Surrogate-model predictions for materials that may not exist.

| Crystal | Theory | Specific interface energy γ_i [J/m²] |
|---|---|---|
| Ho on BP(001) | ML-DFT (r2SCAN) | -1.07 |
| ditantalum boride/zinc sulfide (110) interface | ML-DFT (r2SCAN) | 1.21 |
| platinum dibismuthide/AlGaN2 (000-1) interface | ML-DFT (r2SCAN) | 2.21 |
| ZrMo2/silicon (110) interface | ML-DFT (r2SCAN) | -0.15 |
| Pt2Ge/H-terminated diamond (110) interface | ML-DFT (r2SCAN) | 0.14 |
| V3Ge/silicon (001) interface | ML-DFT (r2SCAN) | 0.93 |
| BeCu/InAlAs2 (110) interface | ML-DFT (r2SCAN) | 1.28 |
| PtCoO2/N-terminated diamond (111) interface | ML-DFT (r2SCAN) | 2.10 |